Machine-learning estimates for real and hypothetical materials (not first-principles results):

Formula  Method  Remark  Result
Si17Te83 glass  ML-HSE06  a learned potential made the glass  predicted band gap (tail states excluded) 1.4 eV
Si26S18Se44Te12 glass  ML-r2SCAN+D3  a learned potential made the glass  predicted band gap (tail states excluded) 2.0 eV
amorphous Si66Mg27Ti7 oxide  ML-HSE06  a learned potential made the glass  predicted gap with tail states 4.6 eV
amorphous As12Te88  ML-HSE06  a learned potential made the glass  predicted band gap (tail states excluded) 1.1 eV
amorphous Si39La37Al24 oxide  ML-r²SCAN  a learned potential made the glass  predicted gap with tail states 4.4 eV
Ge24Te76 glass  ML-HSE06  a learned potential made the glass  predicted band gap (tail states excluded) 1.2 eV
amorphous Ga12Ge5S83  ML-HSE06  a learned potential made the glass  predicted band gap (tail states excluded) 2.5 eV
Ge0.76La0.24O1.166N0.476 glass  ML-r²SCAN  a learned potential made the glass  predicted gap with tail states 2.9 eV
Si0.74Sr0.21Y0.05O1.611N0.103 glass  ML-HSE06  a learned potential made the glass  predicted gap with tail states 4.9 eV
amorphous Al45Sc33Ir22 oxide  ML-HSE06  a learned potential made the glass  predicted gap with tail states 4.4 eV
Si0.61Mg0.39O1.424N0.124 glass  ML-r²SCAN  a learned potential made the glass  predicted gap with tail states 3.8 eV